Task: estimate the ML-r²SCAN result for SrMnP2S8 [R-3] (at 300 K).
Answer: median free path (heat carriers) 3.0 nm